crystal & space group & functional & CBM effective mass [m_e] \\
\hline
monoclinic GeSeS & C2/m & ML-r2SCAN+rVV10 & 0.48 \\